# Output of a DFT surrogate (not first-principles results)

Formula & Space group & System & Functional & Remark & Result \\
\hline
Mn5C4O(0001) surface & R-3m & - & ML-DFT (r2SCAN) & - & work function 5.51 eV \\
La8CoPd2(100) surface & C2/m & - & ML-DFT (r2SCAN) & - & work function 2.64 eV \\
BaCAs2N8 & P21/c & (010) surface, from the bulk band edges & ML-r²SCAN+U & - & ionization potential 6.23 eV \\
V-terminated VB2(0001) with a TiAl(101) overlayer & - & - & ML-r²SCAN+rVV10 & this method failed a lab check & work of separation 4.66 J/m² \\
Ti4NiN2 & Cmcm & - & ML-DFT (PBEsol) & - & bulk modulus 219 GPa \\
Hf2RhIrAs2 & Pm & O_As defect, in the growth limit that most favours this defect & ML-r²SCAN with HSE06 band edges & further charges may be stable & formation energy with Fermi level in mid gap 5.35 eV \\
amorphous Ge14S86 & - & - & ML-r²SCAN+D3 & a learned potential made the glass & formation energy -0.07 eV/atom \\
niobium phosphide(011) surface & Pnma & - & ML-RPBE & - & adsorption energy of O by RPBE -0.84 eV \\
ordered ZnS0.5Se0.5 & I-42d & - & ML-HSE06+D3 & - & formation energy -0.88 eV per atom \\
LiCu7Cr8O16(120) surface & C2/m & - & ML-DFT (r2SCAN) & - & ionization potential 4.31 eV \\
SrDyCuSe3 & Pnma & Cu_i defect & ML-DD-RSH-CAM & further charges may be stable; 4f levels left out & transition level above valence band (+1/0) 2.35 eV \\
Y0.8Ga0.2O0.61N0.59 glass & - & - & ML-DFT (r2SCAN) & a learned potential made the glass & static dielectric constant 20.1 \\
Li2GaSn & Imma & - & ML-DFT (r2SCAN) & - & plasma frequency 6.60 eV \\
interface of In0.0625Al0.9375N with Al0.4375Ga0.5625N on Al0.5Ga0.5N(10−10) & - & - & ML-HSE06 + SOC & this method failed a lab check & electron barrier from the first layer into the second -0.36 eV \\
BaTiPd6 & P4/mmm & V_Pd (q = 0) defect, Pd-rich growth conditions & ML-DFT (r2SCAN) & - & formation energy 0.90 eV \\
Ba3In2As4 & C2/c & As_In defect, in the growth limit that most favours this defect & ML-r²SCAN+rVV10 with HSE06 band edges & further charges may be stable & formation energy with Fermi level in mid gap 0.97 eV \\
Ca2Ag2UTe6 & P-3 & - & ML-r²SCAN+rVV10 & - & formation energy -0.93 eV per atom \\
HfTa2Al4 & I4/mmm & - & ML-DFT (r2SCAN) & - & formation energy -0.41 eV per atom \\
ordered Cs0.25K0.75CaBr3 & P2/c & - & ML-r²SCAN+rVV10 & - & hole mass 5.4 m_e \\
Fe(110) on LaInO3(001) (orthorhombic perovskite structure) & - & - & ML-r²SCAN+rVV10 with HSE06 band edges & - & electron barrier 1.04 eV \\
Fm-3m BaO(100) on P3221 SiO2(10-10) & - & - & ML-r²SCAN+rVV10 with HSE06 band edges & - & valence offset (film less substrate) 2.30 eV \\
LaTa2Mg2 & I4/mmm & - & ML-DFT (r2SCAN) & without LO-TO splitting & highest zone-center phonon frequency 242 cm⁻¹ \\
amorphous Ti38Si38Ta24 oxide & - & - & an ML model of a learned potential & - & density 4.02 g/cm³ \\
Y2CdGe2 & P4/mbm & (100) surface & ML-DFT (r2SCAN) & - & surface energy 1.14 J/m² \\